Estimates, from a fitted model

For each compound: ML-estimated phonon thermal conductivity [W/(m K)]; ML-estimated melting point [K]; ML-estimated volume per atom [Å³ per atom]
YSb2Te | 2.44 1476 28.1
Sr3As2 (strontium arsenide) | 1.30 1797 32.3
Ru0.89Os0.08Ir0.03As1.96Zn0.04 (Pnnm) | 9.1 1483 16.59
TbNi0.88Co0.12Sb | 2.98 1708 21.0
BaZn2Pt2 | 2.50 1358 20.8
NdAgS2 | 1.09 1529 22.3
IrSi0.96Ge0.04 | 5.2 1876 13.95
Hf2Ru3Ga2 | 4.51 1914 15.69
Cr2GeTe4 | 1.42 1042 25.5
ScZnTe | 4.23 1693 22.4
NdZn2Bi2 | 2.44 1090 27.0
VRu2Pt | 10.5 2074 13.80
MgSb2Te | 1.62 1015 29.4
Ga5SiSb3Se | 6.6 938 26.0
RuPdCd6 | 1.35 1030 19.07
Sr2MnSb2 | 1.47 1469 32.2
Pr0.9Os3.8Ni0.2Sb12 | 1.52 1474 23.4
Cs2GeSe15 | 0.55 627 31.0
Gd5Si2As2 | 2.45 1907 24.7
Na11Al6Bi9 | 1.04 825 29.0
NaCeTe2 | 1.68 1476 33.8
MgAgB | 5.0 1214 13.98
BeCd3Se4 | 4.22 1413 24.8
CuTi3S6 | 3.38 1386 17.96
Nb0.4Ta3.6CoSe8 (P-42_1m) | 3.28 1553 19.92
YbCd3As3 (P6_3/mmc) | 1.63 1194 24.1
CuIn0.8Al0.2Te2 | 3.63 1074 29.0
Tb2Yb7Ru12 (P-6) | 4.49 1552 18.76
NbCoAs (Pnma) | 7.9 1782 13.88
ZrAsTe | 5.9 1684 22.3
RbS4Yb | 2.00 1104 24.9
InIS (P3m1) | 1.48 947 31.2